Neural-network predictions for possibly hypothetical materials.

1. platinous iodide (PtI2) (space group C2/m, monoclinic): ML-r2SCAN+rVV10 SOC-corrected cohesive energy 2.75 eV atom⁻¹
2. BaSrZnSbP (space group Cmc21): ML-HSE06 predicted Eg^dir 1.02 eV